A fitted model's guesses for materials that may not exist (not simulated directly).

Ho3Pd2AgIn3 (P-62m) | ML-DFT-r2SCAN | resistivity at 300 K 34.3 μΩ cm
LaPdAl6 (P4/mmm) | ML-DFT-r2SCAN | resistivity at 300 K 16.8 μΩ cm
Hf3Nb3Al4B21 (P6/mmm) | ML-PBEsol+SOC | resistivity at 300 K 13.5 μΩ cm
CaAu2 (Imma) | ML-PBEsol+SOC | resistivity at 300 K 12.9 μΩ cm
Ti2VB6 (P-31m) | ML-DFT-r2SCAN | resistivity at 300 K 10.4 μΩ cm
Li5Sn2Bi (P-3m1) | ML-DFT-PBEsol | resistivity at 300 K 36.7 μΩ cm
Pt2CoGe (Fmmm) | ML-DFT-PBEsol | resistivity at 300 K 43.8 μΩ cm
EuBe13 (Fm-3c) | ML-DFT-PBEsol | resistivity at 300 K 18.6 μΩ cm
LaGa4 (I4/mmm) | ML-DFT-r2SCAN | resistivity at 300 K 28.1 μΩ cm
PrPdCd (P-62m) | ML-DFT-r2SCAN | resistivity at 300 K 52 μΩ cm
Sc3InO (Pm-3m) | ML-DFT-r2SCAN | resistivity at 300 K 30.3 μΩ cm
Zr2TcCo (Fm-3m) | ML-PBEsol+SOC | resistivity at 300 K 12.5 μΩ cm
Ag7Au (P6_3/mcm) | ML-DFT-r2SCAN | resistivity at 300 K 2.79 μΩ cm
Sc2RhAu3 (R-3m) | ML-DFT-r2SCAN | resistivity at 300 K 30.3 μΩ cm
In3Se4 (C2/m) | ML-DFT-r2SCAN | resistivity at 300 K 92 μΩ cm
Ce2In2Fe3Mo9Rh14 (P6_3/mmc) | ML-DFT-PBEsol | resistivity at 300 K 100 μΩ cm